Surrogate-model predictions (not first-principles results):

- Ti₅Si₄ (No. 62), Si–Ti antisite pair, charge: 0: ML-DFT-r2SCAN close anti-site pair energy 3.99 eV
- Au₁₀Pd₇Ag₄Sc₅ (No. 166), Pd–Au antisite pair, charge: 0: ML-DFT-r2SCAN close anti-site pair energy -0.11 eV
- C₁₂H₁₄N₂O₇S (No. 2), C–H antisite pair, charge: 0: ML-DFT-r2SCAN close anti-site pair energy 1.10 eV
- Ni₁₆Rh₆P₇ (No. 225), Rh–Ni antisite pair, charge: 0: ML-DFT-r2SCAN close anti-site pair energy 0.32 eV
- Cr₃Te (No. 82), Te–Cr antisite pair, charge: 0: ML-DFT-r2SCAN close anti-site pair energy 2.25 eV
- Sc₇Te (No. 8), Sc–Te antisite pair, charge: 0: ML-DFT-r2SCAN close anti-site pair energy 1.57 eV
- chalcopyrite ZnSiSb₂, Si–Zn antisite pair, charge: 0: ML-r2SCAN+rVV10 close anti-site pair energy 1.07 eV
- Sc₂SbAsO₈ (No. 31), Sc–Sb antisite pair, charge: 0: ML-DFT-r2SCAN close anti-site pair energy 0.65 eV
- TiSi₂ (No. 180), Si–Ti antisite pair, charge: 0: ML-DFT-r2SCAN close anti-site pair energy 3.82 eV
- C15 Rh₂Ca, Rh–Ca antisite pair, charge: 0: ML-DFT-r2SCAN close anti-site pair energy 2.72 eV
- CaPd2 (Cmcm), Pd and Ca on each other's sites, charge: 0: ML-DFT-r2SCAN close anti-site pair energy 2.28 eV
- Yb3GaC (Pm-3m), C and Yb on each other's sites, charge: 0: ML-DFT-r2SCAN close anti-site pair energy 6.32 eV
- BaCoAs₂O₈ (No. 2), Ba–Co antisite pair, charge: 0: ML-r2SCAN+U close anti-site pair energy 4.33 eV
- CuN (No. 216), Cu–N antisite pair, charge: 0: ML-DFT-r2SCAN close anti-site pair energy 2.98 eV
- Pt₂YCa (No. 63), Ca–Pt antisite pair, charge: 0: ML-DFT-r2SCAN close anti-site pair energy 3.03 eV
- Ti₂Lu₂O₇ (No. 227), Lu–Ti antisite pair, charge: 0: ML-DFT-r2SCAN close anti-site pair energy 1.72 eV
- GeSiSe4 (I-4), Ge and Si on each other's sites, charge: 0: ML-DFT-r2SCAN close anti-site pair energy 0.17 eV
- Al₃Y₂Ca (No. 123), Ca–Y antisite pair, charge: 0: ML-DFT-r2SCAN close anti-site pair energy 0.17 eV
- InBiO₃ (No. 185), In–Bi antisite pair, charge: 0: ML-DFT-r2SCAN close anti-site pair energy 1.31 eV
- Ti₄CaO₈ (No. 2), Ca–Ti antisite pair, charge: 0: ML-r2SCAN+U close anti-site pair energy 1.85 eV
- ZnRu₂Nb₂ (No. 63), Nb–Zn antisite pair, charge: 0: ML-DFT-r2SCAN close anti-site pair energy 0.65 eV
- Ra₂GeO₄ (No. 62), Ra–Ge antisite pair, charge: 0: ML-DFT-r2SCAN close anti-site pair energy 6.81 eV
- SnSr₂S₄ (No. 138), Sn–Sr antisite pair, charge: 0: ML-DFT-r2SCAN close anti-site pair energy 2.54 eV
- MoFe₃O₆ (No. 205), Fe–Mo antisite pair, charge: 0: ML-DFT-r2SCAN close anti-site pair energy 1.29 eV